Machine-learning estimates for real and hypothetical materials.

Crystal	Space group	Case	Theory	Remark	Result
In3Sb	P42/n	(120) surface	ML-DFT (r2SCAN)	-	work function Φ 4.06 eV
amorphous Si:H (19 at.% H, 2.068 g/cm3)	-	-	ML-r2SCAN+rVV10	a learned potential made the glass	energy of formation 0.24 eV per atom